compound & space group & case & method & defect formation enthalpy ΔH$_f$ [eV] \\
\hline
orthorhombic TaHfBiO$_6$ & Pna2$_1$, orthorhombic & neutral missing O atom, O-rich & ML-r²SCAN & 5.0 \\
orthorhombic Al$_9$Ag$_2$Sr$_3$ & Immm, orthorhombic & neutral missing Sr atom, Sr-rich & ML-r²SCAN & 2.6 \\
monoclinic HfRhTe$_4$ & P2/m, monoclinic & neutral missing Hf atom, Hf-rich & ML-r²SCAN & 4.6 \\
Tb$_5$AgSe$_4$ & No. 12 & neutral missing Ag atom, Ag-rich growth conditions & ML-r²SCAN & 0.7 \\
monoclinic YBS$_3$ & P2$_1$/c, monoclinic & neutral missing Y atom, Y-rich & ML-r2SCAN+rVV10 & 8.6 \\
cubic Zn$_3$MgS$_4$ & P$\bar{4}$3m, cubic & neutral missing S atom, S-rich & ML-r²SCAN & 4.2 \\
monoclinic UAuRbSeS$_2$ & Pm, monoclinic & neutral missing S atom, S-rich & ML-r²SCAN & 2.6 \\
orthorhombic Pt$_3$La$_2$Si & Pmm2, orthorhombic & neutral missing La atom, La-rich & ML-r²SCAN & 4.6 \\
ScN & P63mc & neutral N vacancy, N-rich & ML-r²SCAN & 4.6 \\
Zr2HfTaN4 & P-6m2 & neutral N vacancy, N-rich & ML-r²SCAN & 2.8 \\
triclinic C$_{22}$H$_{16}$N$_2$ & P$\bar{1}$, triclinic & neutral missing C atom, C-rich & ML-r²SCAN & 0.1 \\
monoclinic C$_4$H$_8$BNaO$_4$ & C2/c, monoclinic & neutral missing O atom, O-rich & ML-r2SCAN+rVV10 & 4.0 \\
monoclinic W$_2$SeS$_3$ & Pm, monoclinic & neutral missing W atom, W-rich & ML-r2SCAN+rVV10 & 6.5 \\
tetragonal Pa$_2$Te & P4/nmm, tetragonal & neutral missing Te atom, Te-rich & ML-r²SCAN & 3.6 \\
hexagonal Th$_3$Rb$_3$As$_7$Se$_{25}$ & P6$_3$, hexagonal & neutral missing Rb atom, Rb-rich & ML-r2SCAN+rVV10 & 4.2 \\
monoclinic GaFeLu$_2$O$_6$ & P2$_1$/c, monoclinic & neutral missing O atom, O-rich & ML-r2SCAN+U & 5.2 \\